{"formula": "AlAg on amorphous SiO2", "xc": "ML-r2SCAN", "remark": "a learned potential made the glass; this method failed a lab check", "Φm,eff [eV]": 4.0}
{"formula": "Sc2ZrTaN5 (scandium zirconium tantalum nitride)", "sg": "No. 55", "case": "(100)-oriented surface", "xc": "ML-r2SCAN", "ionization energy [eV]": 4.8}
{"formula": "TiIn2SiB", "sg": "No. 148", "case": "(01-12)-oriented surface", "xc": "ML-r2SCAN", "specific surface energy [J/m2]": 0.8}
{"formula": "Sr3Ir(CN)3", "sg": "No. 176", "case": "(10-10)-oriented surface, from the bulk band edges", "xc": "ML-r2SCAN", "ionization energy [eV]": 2.4}
{"formula": "interface of ZnSe1−xTex (x = 0.75) with In0.125Al0.6875Ga0.1875As0.5625Sb0.4375, coherently strained to (110)-oriented InP", "xc": "ML-HSE06 with spin–orbit coupling", "remark": "this method failed a lab check", "valence band offset ΔEv (positive if lower in In0.125Al0.6875Ga0.1875As0.5625Sb0.4375) [eV]": -0.3}
{"formula": "δ-LaB3O6", "xc": "ML-r2SCAN", "remark": "without LO-TO splitting", "ω_max(Γ) [1/cm]": 1283}
{"formula": "TaNi2 on top of 6H-SiC(0001)", "xc": "ML-r2SCAN", "areal energy density of the interface [J/m2]": 1.6}
{"formula": "LiAl5S8 (lithium aluminum sulfide)", "sg": "No. 111", "xc": "ML-r²SCAN+rVV10", "electron effective mass [mₑ]": 0.5}
{"formula": "Cs2RbNa3Zr3F18", "sg": "P21/m", "xc": "ML-HSE06", "predicted Eg [eV]": 8.6}
{"formula": "V7Ag6", "sg": "I4/mmm", "case": "(301) surface", "xc": "ML-RPBE", "Ead of H using RPBE [eV]": -0.7}
{"formula": "amorphous B44In31Ge18Fe7 oxide", "xc": "ML-r²SCAN+rVV10", "remark": "a learned potential made the glass", "per-atom formation energy [eV/atom]": -2.1}
{"formula": "V10NiTe24Ir", "sg": "P-6", "xc": "ML-r²SCAN+rVV10", "E_form [eV/atom]": -0.4}